Machine-learning estimates, not calculations

compound & space group & system & functional & migration barrier [eV] \\
\hline
cuprite Cu$_{2}$O & #224 & migration of the titanium interstitial, triply positive & ML-r²SCAN & 0.7 \\